Values estimated by a neural network for possibly hypothetical materials (not calculations):

A dilute In solute in type-VIII clathrate Sn was studied in ML-r²SCAN, where its heat of solution from its element equals 0.21 eV. Cr-doped Co at 500 K was studied in ML-r²SCAN, where its free energy of segregation to grain boundaries equals -0.21 eV. Within ML-r²SCAN, monoclinic Cs2 F5 Pd1 (space group C2/c) (remark: without LO-TO splitting) is found to have a highest zone-center phonon frequency of 552 cm⁻¹. Within ML-r²SCAN, monoclinic In1 S2 Ti1 (space group C2/m) is found to have a formation energy of -1.17 eV per atom. triclinic Si1 Te3 V1 (space group P-1) was studied in ML-GGA-PBEsol, where its shear modulus equals 15.2 GPa. rhombohedral Cd1 S2 Sr1 (space group R-3m) was studied in ML-r²SCAN, where its mean electron effective mass equals 0.29 electron masses. Within ML-r²SCAN, SrAl2ThO6 (space group P4/mmm) is found to have a shear modulus of 143 GPa. Interstitial Ca in BaCa3Ge2 (space group Pmc21) was studied in ML-HSE (remark: further charges may be stable), where its transition level above valence band (+1/0) equals 0.69 eV. triclinic Ba1 O4 Sr1 (space group P-1) was studied in ML-PBE0, where its static dielectric constant equals 14.2. Within ML-r²SCAN+U and HSE06, CaMnCdF6 (space group Fddd) is found to have a static dielectric constant of 8.6. Within ML-r²SCAN+rVV10, Fm-3m SrO(100) on Cc Cu2GeS3(010) (remark: this method failed a lab check) is found to have a work of separation of 0.84 J/m². an InAs(110)/SnS<sub>2</sub>(0001) junction was studied in ML-r²SCAN+rVV10 with HSE06 band edges, where its valence offset (film less substrate) equals 1.89 eV. Within ML-r²SCAN+D3, a-Ge<sub>0.25</sub>As<sub>0.1</sub>Te<sub>0.65</sub> (remark: a learned potential made the glass) is found to have a predicted gap without tail states of 0.95 eV. amorphous Sb49In28Si23 was studied in ML-r²SCAN+rVV10 (remark: a learned potential made the glass), where its Young's modulus equals 45.5 GPa. Within ML-PBEsol with spin–orbit coupling, tetragonal B2 N1 Rh2 Th1 (space group I4/mmm) is found to have a resistivity at 300 K of 15.7 μΩ cm. cubic As12 Mn1 O20 (space group I23) was studied in ML-r²SCAN, without spin-orbit coupling, over all directions, where its mean electron effective mass equals 1.76 electron masses.